Machine-learning estimates, not calculations

Crystal & Method & Remark & Work of separation [J/m²] \\
\hline
Im-3m Nb(100) on Cmc21 Ca3Ti2O7(100) & estimated r2SCAN+rVV10 & this method failed a lab check: work of separation & 1.88 \\
CoAl(110)/LaZn(100) stack & estimated r2SCAN+rVV10 & - & 2.86 \\
Pt₃Si(11-1)/trigonal SiO₂(10-10) stack & estimated r2SCAN+rVV10 & this method failed a lab check: work of separation & 2.31 \\
Ac(100)/TbHg(100) stack & estimated r2SCAN+rVV10 & - & 2.05 \\
Pm-3m HoTl(100) on P63/mmc Re(10-11) & estimated r2SCAN+rVV10 & - & 3.83 \\
Fm-3m Tl2PtCl6(111) on R-3m RbTmS2(0001) & estimated r2SCAN+rVV10 & - & 0.45 \\
Ti(0001) coating on VSi₂(0001) & estimated r2SCAN+rVV10 & this method has passed no lab check, and failed one on pairs that react & 4.67 \\
CuAu(101) coating on S-terminated Ti₂SC(0001) & estimated r2SCAN+rVV10 & this method has passed no lab check, and failed one on pairs that react & 1.46 \\
ScSi(010)/V₆Si₅(011) stack & estimated r2SCAN+rVV10 & - & 2.75 \\
VN(100)/MgGeO₃(110) stack & estimated r2SCAN+rVV10 & this method failed a lab check: work of separation & 0.82 \\
HgPo(110)/Cr₃Si(110) stack & estimated r2SCAN+rVV10 & - & 3.29 \\
W₂C(101)/CuNbO₃(110) stack & estimated r2SCAN+rVV10 & this method failed a lab check: work of separation & 2.74 \\